Neural-network predictions for materials that may not exist (not calculations):

compound; space group; functional; interband imaginary permittivity ε″ at 2 eV
Ag8CuSr2; C2/m; ML-r2SCAN; 7.2